Surrogate-model predictions

crystal	space group	case	method	result
rhombohedral perovskite LaAlO$_3$	-	Ba substitutional on La complexed with a F substitutional on O (BaLa–FO)	ML-predicted DFT-HSE06	binding energy E$_b$ (Ba$_\text{La}$[0] + F$_\text{O}$[+] → (Ba$_\text{La}$–F$_\text{O}$)[+], energy released on pairing) 0.15 eV
wurtzite GaN	P63mc	F on N's site next to interstitial Fe	ML-DFT-HSE06	binding energy E$_b$ (F$_\text{N}$[2+] + Fe$_\text{i}$[0] → (F$_\text{N}$–Fe$_\text{i}$)[2+], energy released on pairing) 0.46 eV
h-BN	P63/mmc	Zn on B's site next to interstitial Li	surrogate DFT-HSE06	binding energy E$_b$ (neutral defects, energy released on pairing) 5.41 eV
HfO2	Pca21	Ca on Hf's site next to N on O's site	surrogate DFT-HSE06	binding energy E$_b$ (Ca$_\text{Hf}$[2−] + N$_\text{O}$[+] → (Ca$_\text{Hf}$–N$_\text{O}$)[−], energy released on pairing) 0.66 eV
2H-MoS2	P63/mmc	Sn on Mo's site next to interstitial Be	ML-estimated DFT-HSE06	binding energy E$_b$ (neutral defects, energy released on pairing) 3.29 eV
Ge-I	-	Bi–vacancy pair (E center) (BiGe–VGe)	ML-DFT-HSE06	binding energy E$_b$ (n-type limit, E$_F$ = E$_c$, energy released on pairing) 1.75 eV
4H-SiC	-	Te substitutional on Si complexed with a Zn substitutional on C (TeSi–ZnC)	estimated DFT-HSE06	binding energy E$_b$ (Te$_\text{Si}$[2+] + Zn$_\text{C}$[2−] → (Te$_\text{Si}$–Zn$_\text{C}$)[0], energy released on pairing) 2.82 eV
beta-Si$_3$N$_4$	-	Al substitutional on Si complexed with a S substitutional on N (AlSi–SN)	estimated DFT-HSE06	binding energy E$_b$ (neutral defects, energy released on pairing) 4.89 eV
wurtzite ZnO	P6$_3$mc	Mn substitutional on Zn complexed with a Cl interstitial (Mn$_\text{Zn}$–Cl$_\text{i}$)	estimated DFT-HSE06	binding energy E$_b$ (n-type limit, E$_F$ = E$_c$, energy released on pairing) 0.41 eV
HfZrO4	Pc	As on Zr's site next to Lu on Zr's site, an ordered alloy	ML-estimated DFT-HSE06	binding energy E$_b$ (neutral defects, energy released on pairing) 3.49 eV
beta-Ga$_2$O$_3$	-	Cl interstitial complexed with a vanadium interstitial	surrogate DFT-HSE06	binding energy E$_b$ (neutral defects, energy released on pairing) 1.36 eV
bixbyite Y$_2$O$_3$	-	O vacancy complexed with a Fe interstitial (V$_\text{O}$–Fe$_\text{i}$)	estimated DFT-HSE06	binding energy E$_b$ (V$_\text{O}$[−] + Fe$_\text{i}$[0] → (V$_\text{O}$–Fe$_\text{i}$)[−], energy released on pairing) 0.84 eV
monoclinic ZrO$_2$	P2$_1$/c	F substitutional on O complexed with a W substitutional on Zr (FO–WZr)	surrogate DFT-HSE06	binding energy E$_b$ (F$_\text{O}$[0] + W$_\text{Zr}$[−] + e⁻ → (F$_\text{O}$–W$_\text{Zr}$)[2−], energy released on pairing) 0.39 eV
CuAu-type InGaAs$_2$	-	Sn substitutional on In complexed with a Mn interstitial (Sn$_\text{In}$–Mn$_\text{i}$), alloy with ordered site occupancy	ML-estimated DFT-HSE06	binding energy E$_b$ (Sn$_\text{In}$[+] + Mn$_\text{i}$[+] → (Sn$_\text{In}$–Mn$_\text{i}$)[2+], energy released on pairing) -0.22 eV
cubic Sc$_2$O$_3$	Ia$\bar{3}$	Fe substitutional on Sc complexed with a Ti substitutional on Sc (FeSc–TiSc)	ML-DFT-HSE06	binding energy E$_b$ (Fe$_\text{Sc}$[2−] + Ti$_\text{Sc}$[−] → (Fe$_\text{Sc}$–Ti$_\text{Sc}$)[3−], energy released on pairing) -0.21 eV
alpha-Al2O3	R-3c	Si on Al's site next to Ta on Al's site	ML-DFT-HSE06	binding energy E$_b$ (Si$_\text{Al}$[−] + Ta$_\text{Al}$[0] → (Si$_\text{Al}$–Ta$_\text{Al}$)[−], energy released on pairing) 1.77 eV
tetragonal SrTiO$_3$	-	Ga substitutional on Sr complexed with the O vacancy (GaSr–VO)	surrogate DFT-HSE06	binding energy E$_b$ (Ga$_\text{Sr}$[+] + V$_\text{O}$[2+] → (Ga$_\text{Sr}$–V$_\text{O}$)[3+], energy released on pairing) 0.21 eV
InGaZnO$_4$	P2/m	La substitutional on Zn complexed with the Zn vacancy (LaZn–VZn), alloy with ordered site occupancy	ML-predicted DFT-HSE06	binding energy E$_b$ (neutral defects, energy released on pairing) 2.75 eV
hexagonal La$_2$O$_3$	-	Zr substitutional on La complexed with a Mn interstitial (Zr$_\text{La}$–Mn$_\text{i}$)	surrogate DFT-HSE06	binding energy E$_b$ (Zr$_\text{La}$[−] + Mn$_\text{i}$[−] → (Zr$_\text{La}$–Mn$_\text{i}$)[2−], energy released on pairing) 0.66 eV
zinc-blende InP	F-43m	W on In's site next to Zn on In's site	ML-estimated DFT-HSE06	binding energy E$_b$ (n-type limit, E$_F$ = E$_c$, energy released on pairing) 0.26 eV
C	Fd-3m	Si on C's site next to interstitial Na	ML-estimated DFT-HSE06	binding energy E$_b$ (neutral defects, energy released on pairing) -0.18 eV
α-BeO	-	Sr substitutional on Be complexed with a C interstitial (Sr$_\text{Be}$–C$_\text{i}$)	ML-DFT-HSE06	binding energy E$_b$ (Sr$_\text{Be}$[0] + C$_\text{i}$[2−] → (Sr$_\text{Be}$–C$_\text{i}$)[2−], energy released on pairing) 1.2 eV
MgO	Fm$\bar{3}$m	Cu substitutional on Mg complexed with a Ga substitutional on O (CuMg–GaO)	ML-DFT-HSE06	binding energy E$_b$ (neutral defects, energy released on pairing) 1.84 eV
HfSiO4	I41/amd	Ga on Si's site next to Nb on Hf's site	surrogate DFT-HSE06	binding energy E$_b$ (Ga$_\text{Si}$[0] + Nb$_\text{Hf}$[+] → (Ga$_\text{Si}$–Nb$_\text{Hf}$)[+], energy released on pairing) 0.28 eV
bixbyite In2O3	Ia-3	B on In's site next to Nb on In's site	surrogate DFT-HSE06	binding energy E$_b$ (neutral defects, energy released on pairing) 0.4 eV
α-quartz SiO2	P3221	interstitial H next to interstitial K	ML-estimated DFT-HSE06	binding energy E$_b$ (neutral defects, energy released on pairing) 4.64 eV
zinc-blende CdTe	-	Be interstitial complexed with a Ni interstitial (Be$_\text{i}$–Ni$_\text{i}$)	surrogate DFT-HSE06	binding energy E$_b$ (Be$_\text{i}$[0] + Ni$_\text{i}$[0] → (Be$_\text{i}$–Ni$_\text{i}$)[0], energy released on pairing) 0.33 eV
diamond cubic Si	-	Cu interstitial complexed with a N interstitial (Cu$_\text{i}$–N$_\text{i}$)	surrogate DFT-HSE06	binding energy E$_b$ (neutral defects, energy released on pairing) 1.65 eV
rutile SnO$_2$	-	W substitutional on Sn complexed with a H interstitial (W$_\text{Sn}$–H$_\text{i}$)	ML-estimated DFT-HSE06	binding energy E$_b$ (n-type limit, E$_F$ = E$_c$, energy released on pairing) 0.19 eV
wurtzite AlN	P6$_3$mc	In substitutional on Al complexed with a Sn substitutional on Al (InAl–SnAl)	ML-DFT-HSE06	binding energy E$_b$ (p-type limit, E$_F$ = E$_v$, energy released on pairing) -0.04 eV